Surrogate-model predictions

Formula; Functional; Remark; Ideal work of separation [J m⁻²]
cubic RhSi(100)/cubic RuSi(100); ML-r2SCAN+rVV10; this method failed a lab check: work of separation; 3.7
rhombohedral Ni3Se2(01-12)/cubic NiMnSb(111); ML-r2SCAN+rVV10; -; 2.4
cubic Ca4Al6O13(100)/cubic NaCl(100); ML-r2SCAN+rVV10; -; 0.5
monoclinic MoO2(010)/rhombohedral Ba3P2O8(0001); ML-r2SCAN+rVV10; this method failed a lab check: work of separation; 0.7
orthorhombic NbB(010)/cubic NiMnSb(100); ML-r2SCAN+rVV10; -; 4.1
tetragonal Ta2B(101)/cubic VRh3(100); ML-r2SCAN+rVV10; -; 5.1
hexagonal Cr2AlC(10-10)/trigonal SiTe2(0001); ML-r2SCAN+rVV10; -; 1.2
cubic SrMg(110)/rhombohedral NaErS2(10-14); ML-r2SCAN+rVV10; this method failed a lab check: work of separation; 1
hexagonal ScB2(11-20)/cubic FeSi(100); ML-r2SCAN+rVV10; this method failed a lab check: work of separation; 3.6
cubic HoTl(111)/rhombohedral Ni3C(10-14); ML-r2SCAN+rVV10; -; 3.5
cubic TiC(100)/cubic LiF(100); ML-r2SCAN+rVV10; this method failed a lab check: work of separation; 0.4
Fm-3m CaF2(110) on F-43m LiZnN(110); ML-r2SCAN+rVV10; -; 1
trigonal Ge2Sb2Te5(0001)/hexagonal CaAgP(10-10); ML-r2SCAN+rVV10; -; 0.8
rhombohedral Ti8C5(01-12)/tetragonal ZrO2(101); ML-r2SCAN+rVV10; this method failed a lab check: work of separation; 2.3
R32 Ni3S2(01-12) on Pm-3m LaSn3(110); ML-r2SCAN+rVV10; -; 2.5
La(001) on B-ended ScB2(0001) (aluminium diboride structure); ML-r2SCAN+rVV10; this method has passed no lab check, and failed one on pairs that react; 4.4
Amm2 BaTiO3(010) on I4/mmm Pr2O2Te(103); ML-r2SCAN+rVV10; -; 1.3
cubic Ca(110)/tetragonal Pt2Si(112); ML-r2SCAN+rVV10; -; 3.5
P63/mmc Nb2GaC(0001) on I41/amd YSi2(001); ML-r2SCAN+rVV10; -; 4.2
P63/mmc Mg(10-11) on Cmcm YGe3(001); ML-r2SCAN+rVV10; -; 1.6
rhombohedral PdCoO2(01-15)/cubic LiH(100); ML-r2SCAN+rVV10; this method failed a lab check: work of separation; 2
orthorhombic Nb2C(011)/orthorhombic AlInN2(100) [wurtzite (11-20)]; ML-r2SCAN+rVV10; this method failed a lab check: work of separation; 2.8
cubic BAs(110)/cubic ZnS(110); ML-r2SCAN+rVV10; -; 0.6
cubic LaRu2(110)/orthorhombic V3B4(001); ML-r2SCAN+rVV10; -; 4.8
cubic VTc(100)/cubic NdPdBi(110); ML-r2SCAN+rVV10; this method failed a lab check: work of separation; 2.9
hexagonal NiSb(10-10)/tetragonal BiOF(001); ML-r2SCAN+rVV10; this method failed a lab check: work of separation; 0.2
orthorhombic YSi(010)/cubic NiSi2(111); ML-r2SCAN+rVV10; -; 2.1
P-3m1 Co2AlSi2(0001) on Fm-3m YSe(100); ML-r2SCAN+rVV10; -; 2.1
W(100) [Pm-3n]/orthorhombic CaSnO3(010); ML-r2SCAN+rVV10; this method failed a lab check: work of separation; 3.2
hexagonal MoC(10-10)/orthorhombic ScAlN2(110) [wurtzite (10-10)]; ML-r2SCAN+rVV10; this method failed a lab check: work of separation; 2
orthorhombic Ga(111)/cubic PdCu3(110); ML-r2SCAN+rVV10; -; 3.2
hexagonal Sr(10-10)/cubic SrF2(111); ML-r2SCAN+rVV10; this method failed a lab check: work of separation; 0.5